Surrogate-model predictions

formula  symmetry  system  functional  remark  result
β-Si3N4  -  substitutional C on the N sublattice next to a Mn_i interstitial  ML-HSE06  -  binding energy (attraction positive) for C_N(-1) + Mn_i(-1) → C_N–Mn_i(-2) -0.26 eV
wurtzite AlN  -  complex of the N interstitial and substitutional As on the N site at nearest-neighbour separation  ML-estimated HSE06  shallow levels aren't counted  energy of the +1/0 transition above the valence band top 2.39 eV
cubic diamond (C)  -  N_C-Ni_i pair  ML-predicted HSE06  shallow levels aren't counted  position of the +1/0 level above the VBM 2.24 eV
orthorhombic Si2N2O  -  complex of scandium in place of one silicon atom and a missing oxygen atom  surrogate HSE06  -  fixed-charge binding energy (q = -2) 0.08 eV
cubic GaAs  -  O at an As site paired with interstitial Ni  ML-HSE06  -  charge-neutral pair binding energy 0.57 eV
alpha-quartz SiO2  -  P_Si substitution paired with a K_i interstitial  surrogate HSE06  -  binding energy (positive if they attract) (Fermi level at mid-gap) -1.16 eV
cubic BN  -  Mg on B's site next to Sc on B's site  ML-HSE06  -  binding energy with the Fermi level at mid-gap -0.11 eV
diamond cubic Si  Fd-3m  interstitial Mn next to interstitial vanadium (V, which isn't a vacancy)  ML-estimated HSE06  -  pair binding energy (positive = bound) for neutral pair from neutral constituents 1.29 eV
bixbyite In2O3  -  complex of Be substituting for In and a N_O substitution  ML-estimated HSE06  shallow levels aren't counted  +4/+3 ionization level above the VBM 1.17 eV
germanium  -  first-neighbour pair formed by an extra Co atom between lattice sites and a vacancy left by a missing Ge atom  ML-estimated HSE06  shallow levels aren't counted  position of the -1/-2 level above the VBM 0.44 eV
anatase TiO2  -  Hf atom occupying a Ti site next to La at a Ti site  ML-predicted HSE06  shallow levels aren't counted  E(0/-1) − E_VBM 1.03 eV
wurtzite GaN  -  Cr_i-F_i complex  surrogate HSE06  -  binding energy (positive if they attract) (between neutral defects) 3.1 eV
monoclinic ZrO2  -  first-neighbour pair formed by one Sn atom in place of a host Zr atom and Mo substituting for Zr  surrogate HSE06  shallow levels aren't counted  ε(-2/-3) above the valence band maximum 4.86 eV
bixbyite Sc2O3  -  Sc vacancy paired with one Be atom in an interstitial position at nearest-neighbour distance  ML-estimated HSE06  shallow levels aren't counted  ε(+3/+2) referenced to the valence band edge 0.08 eV
HfO2  -  substitutional Y on the Hf sublattice diffusing with a Hf vacancy with charge -5, polar orthorhombic  ML-predicted r2SCAN  -  migration barrier 2.88 eV
cubic BAs  F-43m  In on B's site next to K on B's site  surrogate HSE06  shallow levels aren't counted  ε(-1/-2) above the valence band maximum 1.4 eV
alpha-Al2O3  R-3c  1NN complex of one Li atom in place of a host Al atom with a vacancy on the O sublattice  estimated HSE06  shallow levels aren't counted  ε(0/-1) referenced to the valence band edge 4.63 eV
ZrSiO4  I41/amd  Ti_Si substitution next to an extra, interstitial Li atom  ML-estimated HSE06  shallow levels aren't counted  ε(0/-1) referenced to the valence band edge 5.66 eV
SnO2  P42/mnm  interstitial germanium diffusion, rutile, charge +2  surrogate HSE06  -  energy barrier for diffusion (excluding formation) 0.82 eV
wurtzite ZnO  P63mc  P on Zn's site next to Si on Zn's site  surrogate HSE06  -  Fermi-level-dependent binding energy at mid-gap -1.82 eV
bulk 2H-MoS2  -  complex of Te replacing a S atom and a C interstitial  ML-HSE06  -  binding energy of the pair in charge state +1 0.14 eV
beta-Ga2O3  C2/m  Cd at a Ga site paired with In in place of one Ga atom  ML-estimated HSE06  -  stabilization energy of the pair in Cd_Ga(-1) + In_Ga(0) → Cd_Ga–In_Ga(-1) -0.01 eV
4H-SiC  -  N interstitial with the Na interstitial as its nearest neighbour  estimated HSE06  -  binding energy at E_F = the conduction band's bottom 1.36 eV
tetragonal GeO2  -  Nb_Ge-N_i complex  ML-estimated HSE06  -  complex binding energy, Nb_Ge(+1) + N_i(-1) → Nb_Ge–N_i(0) 1.24 eV